Within ML-DFT (r2SCAN), Ca2Zr6Cu4NiP10 (P6/mmm) is found to have a plasma frequency of 2.54 eV.
Ac2Ni4Ga3Ge (P-4m2) was studied in ML-DFT (r2SCAN), where its plasma frequency equals 3.96 eV.
Within ML-r2SCAN+rVV10, Ta3Nb6Sn5Se11SO12 (I4/mmm) is found to have a plasma frequency of 1.97 eV.
Mo5As3 (I4/mcm) was studied in ML-DFT (r2SCAN), where its plasma energy in r2SCAN equals 3.23 eV.
Ca3AgAu2 (Cmmm) was studied in ML-DFT (r2SCAN), where its plasma frequency equals 6.13 eV.
Within ML-DFT (r2SCAN), Li4Rh3Si (R32) is found to have a plasma frequency of 4.12 eV.
Ca5Al7AgGe2As3 (C2) was studied in ML-DFT (r2SCAN), where its plasma frequency equals 2.74 eV.
MgRuAl (Pnma) was studied in ML-DFT (r2SCAN), where its plasma frequency equals 3.89 eV.
Cr3PtAs (P-4m2) was studied in ML-DFT (r2SCAN), where its plasma frequency equals 2.31 eV.
Ho3Ti4Sn4 (Immm) was studied in ML-DFT (r2SCAN), where its plasma frequency equals 1.63 eV.
K4CaRh3Au40 (Pm) was studied in ML-DFT (r2SCAN), where its plasma frequency equals 3.57 eV.
LaAuSnPt (R-3m) was studied in ML-r2SCAN+rVV10, where its plasma frequency equals 4.29 eV.
Ca4C2Se (R-3m) was studied in ML-r2SCAN+rVV10, where its plasma frequency equals 1.97 eV.
Within ML-r2SCAN+rVV10, ordered GeSe0.8S0.2 (R-3m) is found to have a plasma frequency of 1.03 eV.
Within ML-DFT (r2SCAN), MnZr2Co2Pd2As4 (Pm) is found to have a plasma frequency of 1.58 eV.
Within ML-DFT (r2SCAN), perovskite-type SmRh3B is found to have a plasma frequency of 3.68 eV.
Within ML-DFT (r2SCAN), HfOs (Pm-3m) is found to have a plasma frequency of 4.01 eV.
Within ML-DFT (r2SCAN), Hf4FeZn3 (P4/mmm) is found to have a plasma frequency of 2.80 eV.
Within ML-DFT (r2SCAN), Ti2FePdC (P4/mmm) is found to have a plasma frequency of 3.11 eV.
Sr2NiCo3Ge4 (P-4m2) was studied in ML-DFT (r2SCAN), where its plasma frequency equals 2.64 eV.
Mg4Zn8Ir3Rh (Fm-3m) was studied in ML-DFT (r2SCAN), where its plasma frequency equals 4.42 eV.
Within ML-DFT (r2SCAN), NiWN2 (P63/mmc) is found to have a plasma frequency of 1.72 eV.
HfZrTi (P63/mmc) was studied in ML-DFT (r2SCAN), where its plasma frequency equals 3.08 eV.
Within ML-DFT (r2SCAN), Ce2Al5Pb (Cmcm) is found to have a plasma frequency of 2.36 eV.
Ta2Ir2In (P4/mbm) was studied in ML-DFT (r2SCAN), where its plasma frequency equals 3.81 eV.
EuBN2 (R-3c) was studied in ML-r2SCAN, from the Fermi surface, where its mean plasma frequency equals 0.72 eV.
CrPd14Al (P4/mmm) was studied in ML-DFT (r2SCAN), where its plasma frequency equals 4.28 eV.
Within ML-r2SCAN+rVV10, Ca5AsTe4 (I4/mmm) is found to have a plasma frequency of 1.98 eV.
Within ML-DFT (r2SCAN), NiCo6Sn (P4/mmm) is found to have a plasma frequency of 5.45 eV.
Ba2Ti6GaSn (R-3m) was studied in ML-DFT (r2SCAN), where its plasma frequency equals 1.38 eV.
Ba2GdPtO6 (Ibam) was studied in ML-DFT (r2SCAN), where its plasma frequency equals 1.28 eV.
Ba4Rh2In3 (C2/m) was studied in ML-DFT (r2SCAN), where its plasma frequency equals 2.40 eV.